## film of ErSi on AlN(10-10)
ML-r2SCAN results
energy per unit interface area: 1.81 J/m²

## V on BP(001)
ML-r2SCAN results
energy per unit interface area: 0.61 J/m²

## film of WGe2 on BP(001)
ML-r2SCAN results
energy per unit interface area: 1.55 J/m²

## film of PdPb2 on InAlAs2(110)
ML-r2SCAN results
energy per unit interface area: 0.61 J/m²

## film of PtSn on Si(111), with interfacial Ga
ML-r2SCAN results
energy per unit interface area: 0.36 J/m²

## film of PdSn4 on 4H-SiC(0001)
ML-r2SCAN results
energy per unit interface area: 1.56 J/m²

## NbSi2 on GaN(10-10)
ML-r2SCAN results
energy per unit interface area: 1.91 J/m²

## film of PdSn4 on Ga2AsP(001)
ML-r2SCAN results
energy per unit interface area: 0.69 J/m²

## film of Pt2Ge on AlN(10-10)
ML-r2SCAN results
energy per unit interface area: 1.81 J/m²

## Zr3In on AlN(000-1)
ML-r2SCAN results
energy per unit interface area: 0.97 J/m²

## Y5Ge3 on CdZnTe2(110)
ML-r2SCAN results
energy per unit interface area: -0.61 J/m²

## film of ErS on AlGaN2(0001)
ML-r2SCAN results
energy per unit interface area: 0.40 J/m²

## film of VH2 on AlAs(001)
ML-r2SCAN results
energy per unit interface area: 1.22 J/m²

## film of RhSn on Ge(111)
ML-r2SCAN results
energy per unit interface area: 0.53 J/m²

## film of ZrCr2 on ZnTe(001)
ML-r2SCAN results
energy per unit interface area: 0.38 J/m²

## film of Pd2B on Ga2AsSb(110)
ML-r2SCAN results
energy per unit interface area: 0.20 J/m²